-- ML-estimated E_g of La7O5Br11 is 5.4 eV